# Predictions of a model fitted to DFT (not calculations)

Calculations on melt-quenched amorphous WCoSr (atomic ratio W:Co:Sr = 61:21:18) with ML-DFT-r2SCAN (remark: a learned potential made the glass; the modulus is about 15% above a fully relaxed glass's) yield a Young's modulus of 80 GPa.
Calculations on glassy Al–Ti–La–O (19.2 at.% Al, 11.3 at.% Ti, 7.2 at.% La and 62.3 at.% O) with ML-r2SCAN+rVV10 (remark: a learned potential made the glass) yield a Young's modulus of 118 GPa.
With ML-r2SCAN+rVV10, we obtain for glassy Zn–Si–Ta–O (21.5 at.% Zn, 9.4 at.% Si, 8.2 at.% Ta and 60.9 at.% O) (remark: a learned potential made the glass) a Young's modulus of 85 GPa.
With ML-r2SCAN+rVV10, we obtain for amorphous H56Sc44 oxide (remark: a learned potential made the glass) a Young's modulus of 94 GPa.
With ML-r2SCAN+rVV10, we obtain for glassy B–Si–Ba–Zr–O (14 at.% B, 12.1 at.% Si, 6.4 at.% Ba, 5.3 at.% Zr and 62.2 at.% O) (remark: a learned potential made the glass) a Young's modulus of 53 GPa.
With ML-r2SCAN+rVV10, we obtain for glassy Ge–Hf–O (23 at.% Ge, 10.3 at.% Hf and 66.7 at.% O) (remark: a learned potential made the glass) a Young's modulus of 72 GPa.
Calculations on glassy Zn–Si–O (25.5 at.% Zn, 16.3 at.% Si and 58.2 at.% O) with ML-r2SCAN+rVV10 (remark: a learned potential made the glass) yield a Young's modulus of 78 GPa.
With ML-r2SCAN+rVV10, we obtain for amorphous Si29Se46Sb25 (remark: a learned potential made the glass) a Young's modulus of 19.9 GPa.
Calculations on glassy Al–Sr–B–Si–O (14.8 at.% Al, 14 at.% Sr, 11.4 at.% B, 2.1 at.% Si and 57.6 at.% O) with ML-r2SCAN+rVV10 (remark: a learned potential made the glass) yield a Young's modulus of 64 GPa.
With ML-r2SCAN+rVV10, we obtain for glassy Ba–Si–O–N (23.6 at.% Ba, 22.7 at.% Si, 23.1 at.% O and 30.6 at.% N) (remark: a learned potential made the glass) a Young's modulus of 63 GPa.
Calculations on melt-quenched amorphous FeZrP (atomic ratio Fe:Zr:P = 63:24:13) with ML-DFT-r2SCAN (remark: a learned potential made the glass; the modulus is about 15% above a fully relaxed glass's) yield a Young's modulus of 125 GPa.
With ML-r2SCAN+rVV10, we obtain for glassy BiBC (atomic ratio Bi:B:C = 15:37:48, mass density 2.628 g cm⁻³) (remark: a learned potential made the glass) a Young's modulus of 242 GPa.
With ML-r2SCAN+rVV10, we obtain for glassy Y–La–O (24.8 at.% Y, 15.2 at.% La and 60 at.% O) (remark: a learned potential made the glass) a Young's modulus of 93 GPa.
Calculations on melt-quenched amorphous FeBP (atomic ratio Fe:B:P = 63:31:6) with ML-DFT-r2SCAN (remark: a learned potential made the glass; the modulus is about 15% above a fully relaxed glass's) yield a Young's modulus of 204 GPa.
With ML-r2SCAN+rVV10, we obtain for amorphous Te30Zn30Ge21W19 oxide (remark: a learned potential made the glass) a Young's modulus of 52.4 GPa.
Calculations on glassy Bi–Ga–Hf–La–O (27.2 at.% Bi, 7.1 at.% Ga, 2.8 at.% Hf, 2.4 at.% La and 60.6 at.% O) with ML-r2SCAN+rVV10 (remark: a learned potential made the glass) yield a Young's modulus of 51.8 GPa.
With ML-r2SCAN+rVV10, we obtain for amorphous Zr62Co38 oxide (remark: a learned potential made the glass) a Young's modulus of 127 GPa.
Calculations on glassy Hf–La–Si–O (24.4 at.% Hf, 5.8 at.% La, 4.1 at.% Si and 65.7 at.% O) with ML-r2SCAN+rVV10 (remark: a learned potential made the glass) yield a Young's modulus of 122 GPa.
With ML-r2SCAN+rVV10, we obtain for glassy AlTaH (atomic ratio Al:Ta:H = 63:20:17, mass density 2.355 g cm⁻³) (remark: a learned potential made the glass) a Young's modulus of 135 GPa.
With ML-r2SCAN+rVV10, we obtain for glassy Si–Sr–Ge–Mg–O (25.9 at.% Si, 3.5 at.% Sr, 3.2 at.% Ge, 2.8 at.% Mg and 64.5 at.% O) (remark: a learned potential made the glass) a Young's modulus of 65 GPa.
Calculations on glassy BaNSe (atomic ratio Ba:N:Se = 44:51:5, mass density 2.690 g cm⁻³) with ML-r2SCAN+rVV10 (remark: a learned potential made the glass) yield a Young's modulus of 59 GPa.
With ML-r2SCAN+rVV10, we obtain for amorphous Se19Si14S67 (remark: a learned potential made the glass) a Young's modulus of 10.6 GPa.
With ML-r2SCAN+rVV10, we obtain for glassy Ge–Pb–Hf–Zn–O (13.8 at.% Ge, 11.5 at.% Pb, 9.6 at.% Hf, 3.4 at.% Zn and 61.7 at.% O) (remark: a learned potential made the glass) a Young's modulus of 60 GPa.
Calculations on glassy SiCOH (atomic ratio Si:C:O:H = 26:57:10:7, mass density 2.655 g cm⁻³) with ML-r2SCAN+rVV10 (remark: a learned potential made the glass) yield a Young's modulus of 226 GPa.
With ML-r2SCAN+rVV10, we obtain for amorphous Sr31Nb25Ta25Hf19 oxide (remark: a learned potential made the glass) a Young's modulus of 78 GPa.
Calculations on glassy Si–P–B–Ge–O (19.9 at.% Si, 6 at.% P, 4.6 at.% B, 2.6 at.% Ge and 66.9 at.% O) with ML-r2SCAN+rVV10 (remark: a learned potential made the glass) yield a Young's modulus of 55 GPa.
Calculations on glassy Ga–In–Zn–O (22.8 at.% Ga, 11.2 at.% In, 7.5 at.% Zn and 58.5 at.% O) with ML-r2SCAN+rVV10 (remark: a learned potential made the glass) yield a Young's modulus of 108 GPa.
Calculations on glassy NiGaN (atomic ratio Ni:Ga:N = 82:5:13) with ML-DFT-r2SCAN (remark: a learned potential made the glass; the modulus is about 15% above a fully relaxed glass's) yield a Young's modulus of 119 GPa.
Calculations on glassy Nb–Zr–O (24.8 at.% Nb, 4.4 at.% Zr and 70.8 at.% O) with ML-r2SCAN+rVV10 (remark: a learned potential made the glass) yield a Young's modulus of 73 GPa.
With ML-r2SCAN+rVV10, we obtain for glassy Zn–Ti–Y–O (19.1 at.% Zn, 11.2 at.% Ti, 11.2 at.% Y and 58.4 at.% O) (remark: a learned potential made the glass) a Young's modulus of 106 GPa.
Calculations on amorphous Fe66B20Nb14 with ML-DFT-r2SCAN (remark: a learned potential made the glass; the modulus is about 15% above a fully relaxed glass's) yield a Young's modulus of 169 GPa.
Calculations on glassy Hf–O–N (35.1 at.% Hf, 54.5 at.% O and 10.4 at.% N) with ML-r2SCAN+rVV10 (remark: a learned potential made the glass) yield a Young's modulus of 159 GPa.